ML-DFT (r2SCAN) gives amorphous SiO2/HfO2 with a mixed-oxide dipole layer (75% Ta, 25% Ag) (remark: a learned potential made the glass; this method failed a lab check; the HfO2 is largely crystalline) a threshold shift of -0.496 V.

ML-DFT (r2SCAN) predicts that the (102) facet of tetragonal cesium copper selenide CsCu4Se3 (space group P4/mmm, #123) has a work function of 4.17 eV.

ML-r²SCAN with HSE06 band edges predicts that a CoGa3/zinc oxide (000-1) Schottky junction (remark: this method failed a lab check) has an electron barrier of -0.19 eV.

ML-r²SCAN+rVV10 gives rhombohedral As1 Bi1 Se2 Te1 (space group R3m, #160) a static permittivity of 125.

ML-r²SCAN+rVV10 predicts that rhombohedral H6 I8 Na6 S2 Th3 (space group R-3m, #166) has a mean electron mass of 2.74 electron masses.

ML-r²SCAN+rVV10 predicts that the ML hafnium disulfide/zirconium ditelluride interface has a unrelaxed work of separation of 0.23 J/m².

ML-DFT (r2SCAN) predicts that monoclinic La-Al-Zn compound La2Al2Zn3 (space group C2/m, #12) has a plasma frequency of 3.41 eV.

ML-r²SCAN with HSE06's shift gives amorphous TaNbHfOx (Ta:Nb:Hf = 45:39:16) (remark: a learned potential made the glass; this method failed a lab check) a predicted Tauc gap of 4.36 eV.

ML-DFT (r2SCAN) gives the (102) facet of tetragonal C1 N2 O1 Y4 (space group I4/mmm, #139) a surface energy of 1.27 J/m².

ML-HSE06 on a learned potential's paths predicts that Cu migration by the interstitial mechanism in BaZnCuTe3 (space group Cmcm) (charge: 1, path: the easiest) has a migration barrier of 0.29 eV.

ML-G0W0 with spin-orbit coupling gives hexagonal In5 S6 Sc1 Se3 (space group P6_3cm, #185) a predicted band gap of 1.83 eV.

ML-hybrid DFT (HSE06) predicts that rhombohedral Mn2 O14 Pr3 Sb3 (space group R-3m, #166) has an electronic permittivity of 3.94.

ML-r²SCAN+rVV10 predicts that amorphous La51Zr26Al13Hf10 oxide (remark: a learned potential made the glass) has a Young's modulus of 101 GPa.

ML-DFT (r2SCAN) gives tetragonal barium iridium gallium germanide BaIr2GaGe (space group I4mm, #107) a bulk modulus of 76 GPa.

ML-DFT (r2SCAN) predicts that trigonal calcium zinc sulfide CaZn15S16 (space group P3m1, #156) has a mean lattice thermal conductivity with one isotope of each element at 300 K by the Boltzmann equation in r2SCAN of 13.0 W/(m K).

ML-DFT (r2SCAN) predicts that orthorhombic Ag1 Cu2 In2 Sn1 Y3 (space group Amm2, #38) has a predicted band gap of 0.00 eV.

ML-DFT (r2SCAN) predicts that Mg dissolved in Cu at 900 K has a free energy of segregation to grain boundaries of -0.44 eV.

ML-r²SCAN on a learned potential's paths gives gallium diffusion via vacancies in cubic ordered GaAs0.875P0.125 (space group F-43m, #216) (ion charge: 3, path: the easiest) a migration barrier of 2.13 eV.

ML-r²SCAN+rVV10 gives amorphous LaLuTiZrOx (La:Lu:Ti:Zr = 37:29:22:12) (remark: a learned potential made the glass) a Young's modulus of 102 GPa.

ML-r²SCAN+rVV10 with HSE06 band edges gives substitutional iodine on the oxygen site (I_{O}) in monoclinic lead hydroxychloride (space group C2/m, #12) (in the growth limit that most favours this defect) (remark: further charges may be stable) a formation energy with Fermi level in mid gap of 2.85 eV.

ML-DFT (r2SCAN) predicts that orthorhombic La10 Ni20 Pt5 Sb9 Te6 (space group Cmmm, #65) has a shear modulus of 39.1 GPa.

ML-hybrid DFT (HSE06) gives tetragonal nickel beryllium selenide NiBeSe2 (space group I-42d, #122) a predicted band gap of 1.41 eV.

ML-DFT (r2SCAN) predicts that triclinic B3 Fe3 Lu2 O12 (space group P-1, #2) has a mean linear thermal expansion at 300 K of 6.1 ppm/K.

ML-hybrid DFT (HSE06) predicts that substitutional gallium on the cadmium site (Ga_{Cd}) in tetragonal magnesium cadmium zinc selenide MgCdZn2Se4 (space group I-42m, #121) (remark: further charges may be stable) has a transition level above valence band (+1/0) of 2.43 eV.